Properties predicted by machine learning.

Hf3K2OF12 (R-3m), at a temperature of 300 K by ML-r2SCAN meta-GGA => lattice thermal conductivity κl in the absence of isotopic disorder 1.5 W/m·K
Sc2CdSiN4 (I-42m) by ML-r2SCAN meta-GGA => direction-averaged phonon thermal conductivity of the isotopically pure crystal at 300 K from the Boltzmann transport equation with r2SCAN 25 W/m·K
SnS (Pnnm), at 300 K by ML-r2SCAN+rVV10 => lattice thermal conductivity κl in the absence of isotopic disorder 2.9 W/m·K
AlAg2BO4 (P42/nnm), at a temperature of 300 K by ML-r2SCAN meta-GGA => lattice thermal conductivity κl in the absence of isotopic disorder 8 W/m·K
Ni5SiO7 (C2/m), temperature: 300 by ML-r2SCAN meta-GGA => direction-averaged phonon thermal conductivity of the isotopically pure crystal at 300 K from the Boltzmann transport equation with r2SCAN 14 W/m·K
Se2O3F2 (P-1), at a temperature of 300 K by ML-r2SCAN+rVV10 => lattice thermal conductivity κl in the absence of isotopic disorder 1.9 W/m·K
AgCa2TeO6 (P1), at a temperature of 300 K by ML-r2SCAN meta-GGA => lattice thermal conductivity κl in the absence of isotopic disorder 4 W/m·K
KAs3O8 (P21/m) by ML-r2SCAN+rVV10 => direction-averaged phonon thermal conductivity of the isotopically pure crystal at 300 K from the Boltzmann transport equation with r2SCAN 2.6 W/m·K
silver mercury gallium selenide (AgHg2GaSe4) (I-42m) by ML-r2SCAN+rVV10 => direction-averaged phonon thermal conductivity of the isotopically pure crystal at 300 K from the Boltzmann transport equation with r2SCAN 0.4 W/m·K
CsNa2Be6Al5O15 (C2), at a temperature of 300 K by ML-r2SCAN meta-GGA => lattice thermal conductivity κl in the absence of isotopic disorder 3.2 W/m·K
TiY21O19F28 (P63mc), at a temperature of 300 K by ML-r2SCAN meta-GGA => lattice thermal conductivity κl in the absence of isotopic disorder 2.4 W/m·K
manganese cadmium telluride (MnCd3Te4) (Amm2) by ML-r2SCAN+rVV10 => direction-averaged phonon thermal conductivity of the isotopically pure crystal at 300 K from the Boltzmann transport equation with r2SCAN 4 W/m·K